| compound | functional | remark | result |
|---|---|---|---|
| amorphous In0.8Si0.2O1.16N0.29/Si heterojunction | ML-r²SCAN with hybrid band edges | a learned potential made the glass; this method failed a lab check | ΔEc (In0.8Si0.2O1.16N0.29 relative to Si) -0.98 eV |
| amorphous B2Ca2O5/monolayer WSe2 heterojunction | ML-r²SCAN with hybrid band edges | a learned potential made the glass; this method failed a lab check | ΔEc (B2Ca2O5 relative to WSe2) 2.82 eV |
| amorphous Si0.7Nb0.3O1.84N0.2/4H-SiC heterojunction | ML-r²SCAN with hybrid band edges | a learned potential made the glass; this method failed a lab check | ΔEc (Si0.7Nb0.3O1.84N0.2 relative to 4H-SiC) 0.87 eV |
| amorphous Er0.9Si0.1O1.13As0.28 on GaN | ML-r²SCAN with hybrid band edges | a learned potential made the glass; this method failed a lab check; 4f levels left out | ΔEc (Er0.9Si0.1O1.13As0.28 relative to GaN) 1.26 eV |
| amorphous Nd0.6Ga0.4O0.91N0.39/GaN heterojunction | ML-r²SCAN with hybrid band edges | a learned potential made the glass; this method failed a lab check; 4f levels left out | ΔEc (Nd0.6Ga0.4O0.91N0.39 relative to GaN) 0.83 eV |
| amorphous SiN0.52O1.22/Ge heterojunction | ML-r²SCAN with hybrid band edges | a learned potential made the glass; this method failed a lab check | ΔEc (Si1O1.22N0.52 relative to Ge) 3.77 eV |
| amorphous Al0.7Y0.3O1.5/4H-SiC heterojunction | ML-r²SCAN with hybrid band edges | a learned potential made the glass; this method failed a lab check | ΔEc (Al0.7Y0.3O1.5 relative to 4H-SiC) 0.84 eV |
| amorphous ScN0.27O1.09/GaP heterojunction | ML-r²SCAN with hybrid band edges | a learned potential made the glass; this method failed a lab check | ΔEc (Sc1O1.09N0.27 relative to GaP) 1.01 eV |